compound, space group, case, functional, remark, result
PbSi3O8, P3221, O vacancy, ML-r2SCAN with HSE06 band edges, further charges may be stable, charge-state transition level (+/0) referenced to the VBM 1.7 eV
SnSr2S5, P21212, iodine substitutional on sulfur, ML-HSE06, further charges may be stable, charge-state transition level (+/0) referenced to the VBM 1.6 eV
Zn2BiBa3RbSi3O14, P21, -, ML-r2SCAN, -, bulk modulus B 73 GPa
ML BiOBr in contact with PdBi2, -, -, ML-r2SCAN+rVV10, -, ideal work of separation (unrelaxed) 0.3 J/m^2
R-3m AgInO2(01-12) on Im-3m Mo(100), -, -, ML-r2SCAN+rVV10, this method failed a lab check, ideal work of separation 2.9 J/m^2
Fe(110)–4H-type SiC(10−10) interface, -, -, ML-r2SCAN+rVV10 with HSE06 band edges, -, φBn 1.5 eV
Cu3La, I4/mmm, (100) surface plane, ML-r2SCAN, -, specific surface energy 1.0 J/m^2
Ni4Hf3Si2, P-62m, -, ML-r2SCAN, without LO-TO splitting, highest optical phonon frequency at Γ 376 1/cm
Al2Si2O7, C2/c, "(11-1) surface, from the bulk band edges", ML-r2SCAN, -, IP 8.5 eV
SnNi2Al, Fm-3m, (110) surface plane, ML-RPBE, -, RPBE adsorption energy of H -0.2 eV
61.7Ta2O5-12.2In2O3-13.9HfO2-12.2SnO2 glass (mol%), -, -, ML-r2SCAN+rVV10, a learned potential made the glass, density 7.6 g/cc
Au2PbPd5Ni2Sc2, Cmmm, -, ML-r2SCAN, -, E_form -0.5 eV atom⁻¹
Y15Cr3CN14, P-62m, -, "ML-r2SCAN, quasi-harmonic to first order", -, αV/3 at 300 K (r2SCAN) 8 10⁻⁶/K
Rh7Tc, Fm-3m, (110) surface plane, ML-r2SCAN, -, specific surface energy 2.6 J/m^2
RhGa/InGaAs2(001) interface, -, -, ML-r2SCAN, -, interfacial energy per unit area (γ_int) 1.0 J/m^2
27.9Al2O3-45HfO2-14.7Sc2O3-12.4Ta2O5 glass (mol%), -, -, ML-r2SCAN+rVV10, a learned potential made the glass, formation energy E_f -3.5 eV atom⁻¹
Cr4Sb3AsF24, Pmc21, -, ML-r2SCAN+U and HSE06, -, clamped-ion dielectric permittivity ε(∞) 2.4
GaInS3, P61, "(10-11) surface plane, from the bulk band edges", ML-HSE06, -, IP 7.0 eV
CrAs2, Cmc21, -, ML-r2SCAN, -, bulk resistivity at room temperature 69 micro-ohm cm
bilayer CrSBr, -, -, ML-r2SCAN+rVV10, this method failed a lab check, W_sep 0.24 J/m^2
CuGa2Al3, Cm, (010) surface plane, ML-RPBE, -, RPBE adsorption energy of H 0.0 eV
Cr3Al20TaHf4, Pmma, -, ML-r2SCAN, -, E_form -0.3 eV atom⁻¹
In7S47Te46 glass, -, -, ML-r2SCAN+rVV10, a learned potential made the glass, density 4.5 g/cc
AcBO3, Pnma, strontium substitutional on actinium, ML-HSE06, further charges may be stable, charge-state transition level (0/-) referenced to the VBM 0.6 eV